| crystal | method | remark | Young's modulus of elasticity [GPa] |
|---|---|---|---|
| amorphous Sc64Y19Si17 oxide | ML-r2SCAN+rVV10 | a learned potential made the glass | 121 |
| amorphous Bi64Pb22Ni14 oxide | ML-r2SCAN+rVV10 | a learned potential made the glass | 36 |
| amorphous Co84Zr8Hf8 | ML-DFT-r2SCAN | a learned potential made the glass; the modulus is about 15% above a fully relaxed glass's | 145 |
| amorphous (SiO2)0.659(In2O3)0.139(SnO2)0.185(Ga2O3)0.017 | ML-r2SCAN+rVV10 | a learned potential made the glass | 78 |
| amorphous Si0.6B0.4O0.652N0.765 | ML-r2SCAN+rVV10 | a learned potential made the glass | 128 |
| amorphous Si49H42N9 (1.981 g/cm3) | ML-r2SCAN+rVV10 | a learned potential made the glass | 65 |
| amorphous (P2O5)0.292(Al2O3)0.246(TiO2)0.462 | ML-r2SCAN+rVV10 | a learned potential made the glass | 80 |
| amorphous Si59Fe37Y4 oxide | ML-r2SCAN+rVV10 | a learned potential made the glass | 66 |
| amorphous PO2.246N0.169 | ML-r2SCAN+rVV10 | a learned potential made the glass | 59 |
| amorphous (SiO2)0.693(B2O3)0.157(Al2O3)0.15 | ML-r2SCAN+rVV10 | a learned potential made the glass | 61 |
| amorphous (TeO2)0.41(HfO2)0.3(SrO)0.29 | ML-r2SCAN+rVV10 | a learned potential made the glass | 58 |
| amorphous (TiO2)0.484(WO3)0.333(Nb2O5)0.075(SiO2)0.108 | ML-r2SCAN+rVV10 | a learned potential made the glass | 63 |
| amorphous (In2O3)0.716(Ga2O3)0.245(SnO2)0.039 | ML-r2SCAN+rVV10 | a learned potential made the glass | 111 |
| amorphous (SnO2)0.811(In2O3)0.111(ZnO)0.078 | ML-r2SCAN+rVV10 | a learned potential made the glass | 124 |
| amorphous (SnO2)0.876(In2O3)0.073(Ga2O3)0.051 | ML-r2SCAN+rVV10 | a learned potential made the glass | 127 |
| amorphous (HfO2)0.433(Ga2O3)0.17(ZrO2)0.234(TiO2)0.164 | ML-r2SCAN+rVV10 | a learned potential made the glass | 132 |
| amorphous (Al2O3)0.496(SiO2)0.331(Y2O3)0.079(CaO)0.094 | ML-r2SCAN+rVV10 | a learned potential made the glass | 115 |
| amorphous (Al2O3)0.562(HfO2)0.328(TiO2)0.109 | ML-r2SCAN+rVV10 | a learned potential made the glass | 156 |
| amorphous Ag18Ge41Se14S27 | ML-r2SCAN+rVV10 | a learned potential made the glass | 42 |
| amorphous Ge25As22Sb12S41 | ML-r2SCAN+rVV10 | a learned potential made the glass | 28 |
| amorphous Al62Ta38 oxide | ML-r2SCAN+rVV10 | a learned potential made the glass | 124 |
| amorphous Co49Nb25Zr12B14 | ML-DFT-r2SCAN | a learned potential made the glass; the modulus is about 15% above a fully relaxed glass's | 150 |
| amorphous As14Te60S26 | ML-r2SCAN+rVV10 | a learned potential made the glass | 18 |
| amorphous Co74B10Hf16 | ML-DFT-r2SCAN | a learned potential made the glass; the modulus is about 15% above a fully relaxed glass's | 152 |